Q: What does ML-r²SCAN+rVV10 give for trigonal ordered Zn0.5Mg0.5MoN2 in P-3m1, No. 164?
A: The energy of formation is -0.7 eV per atom.

Q: What does ML-DFT (PBEsol) give for the (111) surface of ScIr in Pm-3m?
A: The work function is 3.8 eV.

Q: What does ML-r²SCAN+rVV10 give for a PdBi2 contact to MoS2 monolayer?
A: The unrelaxed work of separation is 0.4 J/m².

Q: What does ML-r²SCAN+rVV10 with HSE06 band edges give for F-43m InSb(110) on Cmce BaSiN2(010)?
A: The valence offset (film less substrate) is -0.1 eV.

Task: estimate the ML-DFT (r2SCAN) result for orthorhombic ScPt2Zn in Cmmm, No. 65.
Answer: shear modulus 72 GPa

Task: estimate the ML-DFT (r2SCAN) result for monoclinic Sr2Zr3O8 in C2/m, No. 12.
Answer: electronic permittivity 3.7

Q: What does ML-DFT (r2SCAN) give for the amorphous SiO2/HfO2 interface modified by an oxide layer of 75 at.% Sn and 25 at.% Zr on a cation basis (remark: a learned potential made the glass; this method failed a lab check; the HfO2 is largely crystalline)?
A: The threshold shift is -0.06 V.

Task: estimate the ML-DFT (r2SCAN) result for the (111) surface plane of monoclinic Na2MgZrSe4 in P2/m, No. 10 (from the bulk band edges).
Answer: ionization potential 5.1 eV

Task: estimate the ML-r²SCAN with HSE06 band edges result for ScCu2Ga on 6H-SiC(0001) (remark: this method failed a lab check).
Answer: electron barrier 1.0 eV

Task: estimate the ML-hybrid DFT (HSE06) result for monoclinic Rb3Li2TlI6 in P2/c, No. 13.
Answer: predicted band gap 4.3 eV

Task: estimate the ML-hybrid DFT (HSE06) result for O on P's site in SrAgP in P63/mmc (remark: further charges may be stable).
Answer: transition level above valence band (+1/0) 0.3 eV

Q: What does ML-DFT (r2SCAN) give for monoclinic La2CaHfO6 in C2/m, No. 12?
A: The shear modulus is 61 GPa.